La3O2S3 (space group I4/mmm), Cl on O's site, in the growth that favours it most by ML-r²SCAN+rVV10 with HSE06 band edges (remark: further charges may be stable) → formation energy with Fermi level in mid gap 1.0 eV